Rough figures, taken from calculations and perturbed at random.

Approximate HSE06 binding energy (positive if they attract) (Fermi level at mid-gap) for C on N's site next to Li on Al's site in wurtzite AlN (P63mc) (remark: C_N–Li_Al can rearrange into a lower defect): -0.5 eV.
Modelling In in place of Al or Ga at the interface of Al0.25Ga0.75N on GaN(0001) (2.85×10¹⁴ per cm²) with approximate HSE06, one finds that the energy relative to the main interface site (in place of Ga, in the interior of GaN) is 0.04 eV.
The predicted binding energy (positive if they attract) (between neutral defects) for Ge on Si's site next to Ge on Si's site in α-quartz SiO2 (P3221), using approximate HSE06, is 0.3 eV.
The short answer is that the approximate r²SCAN segregation energy per defect for a Σ17(530) grain boundary in Cu with C in hole 1 is -0.22 eV.
With exchange and correlation described by approximate PBE0, the transition level above valence band (+2/+1) for C at the Al position next to F at the O position in alpha-Al2O3 (remark: C_Al–F_O can rearrange into a lower defect) is about 4.35 eV.
What does approximate HSE06 + spin-orbit coupling give for the hole barrier from the first layer into the second of the ZnTe0.5625Se0.4375/MgSe0.8125S0.1875 interface, (110) orientation, at the in-plane lattice constant of InP? about 1.78 eV.
The approximate r2SCAN (VASP, on a learned potential's structure, coarse mesh) value of the segregation energy per defect for a Σ7 (123) boundary in copper with carbon occupying interstitial position 2 is -0.61 eV.
